Surrogate-model predictions

With ML-predicted r2SCAN+rVV10, we obtain for Pnma Pt2Ge3(100) on P21/m V2O5(001) (remark: this method failed a lab check: work of separation) a W_sep of 1.66 J/m^2.